Estimated by a model fitted to DFT

compound  symmetry  system  theory  remark  transition level for +6/+4 relative to the VBM [eV]
monoclinic HfO2  P21/c  complex of an extra F atom between lattice sites and substitutional P on the O site at nearest-neighbour separation  ML-HSE06  shallow levels aren't counted  1.2